Crystal	Space group	Theory	Hyperbolic spectral bandwidth Δ(ħω) [eV]
Ga2ZnZr2	P4/mbm, no. 127	ML-r2SCAN	0.00
CuCo2Mo	P4/mmm, no. 123	ML-r2SCAN	0.00
YbIn8Ga4	I4/mmm	ML-r2SCAN	0.00
Pt4Pd2Ga7Sc2Y2Ba2	Cmmm, no. 65	ML-r2SCAN	0.00
Rh6ZrHf	Pmm2, no. 25	ML-r2SCAN	0.00
CoV2Hf	P4/nmm, no. 129	ML-r2SCAN	0.00
Zr5AuSn3	P63/mcm	ML-r2SCAN	0.00
MgY3Ba2	Cmmm, no. 65	ML-r2SCAN	0.00